Machine-learning estimates, not calculations

crystal & symmetry & system & theory & result \\
\hline
Al2O3 & C2/m & Ru migration by the interstitial mechanism, θ-phase, charge 0 & ML-estimated r²SCAN & migration barrier 0.66 eV \\
ordered Hf$_{0.5}$Zr$_{0.5}$O$_2$ & #7 & F$_{i}$–Zn$_{Zr}$ center, compositionally ordered alloy & estimated HSE06 & binding energy (positive if they attract) (Fermi level at mid-gap) 0.12 eV \\
m-zirconium oxide & - & V$_{Zr}$–Sr$_{Zr}$ center & ML-predicted HSE06 & binding energy (positive if they attract) (Sr_Zr(-2) + v_Zr(0) → Sr_Zr–v_Zr(-2)) 1.11 eV \\
ferroelectric orthorhombic hafnium dioxide & - & Si$_{Hf}$–Na$_{Hf}$ center & ML-estimated HSE06 & binding energy (positive if they attract) (Na_Hf(-1) + Si_Hf(0) → Na_Hf–Si_Hf(-1)) 1.45 eV \\